Learned estimates of DFT results for materials that may not exist:

| Compound | Space group | Method | V/N [Å^3/atom] |
|---|---|---|---|
| Au3Cd2Ag | P2/c | ML-r²SCAN | 18 |